Estimates, from a fitted model

Columns: ML-estimated lattice constant a [nm]; ML-estimated polycrystalline bulk modulus [GPa]
Dy2AsO2 (I4/mmm): 0.382 84
Ca4RbBa3V7Cu3O28 (P63mc): 0.80 69
Ag3Bi (Fm-3m): 0.67 78
Na2GeS3O8 (P63mc): 0.84 31.3
TiSeO (P4/nmm): 0.363 47.9
Y(SiS)2 (I4/mmm): 0.421 67
V5PdAs (P4/mmm): 0.594 181
YRu2Al2C (P4/mmm): 0.551 158
As12BaCo4 (Im-3): 0.86 115
CsZnP (P63/mmc): 0.416 34.8
Co2.29Ni0.71Sn2S2 (R-3m): 0.560 109
Li6CeP9O27 (R-3c): 0.99 52
EuCu2Si1.08Ge0.92 (I4/mmm): 0.420 87
Bi6Ge2Ag3Si3 (I-43m): 1.03 51
Zn3Te6As2 (P-31c): 0.71 31.7
Cs3LaAs2 (P-3m1): 0.64 16.9
ScGe13 (Fm-3c): 0.85 75
SnGaAg2 (Fm-3m): 0.65 73
Yb0.92Y0.08Ga2 (P63/mmc): 0.462 70
Ba5La8Zn4S21 (I4/m): 0.88 59
Rh2Co12As7 (P-6): 0.81 174
CeO0.35F0.65BiTe2 (P4/nmm): 0.434 53
V3InC (Pm-3m): 0.378 163
Sr2CdF6 (Fm-3m): 0.588 74
Er2Ir12P7 (P-6): 0.83 245
Zr5Ga0.99Si2.01 (P63/mcm): 0.80 121
K4HgNi3F12 (R-3m): 0.471 65
YFe4B (P6/mmm): 0.533 145
CoAlTe1.8Se0.2 (I-42d): 0.73 48.0
K4Nb11Fe2O20F (I4/mmm): 0.602 145
Cs2KGeF6 (Fm-3m): 0.97 32.2
Zr4.75Hf0.25Cu0.953Sn3 (P63/mcm): 0.86 112